compound & functional & remark & work of separation [J m⁻²] \\
\hline
Pnma GdScO3(100) on Fd-3m Ge(110) & ML-r²SCAN+rVV10 & this method failed a lab check & 1.34 \\
I41/amd ZrSiO4(100) on P63/mcm Ti5Si3(10-10) & ML-r²SCAN+rVV10 & this method failed a lab check & 2.49 \\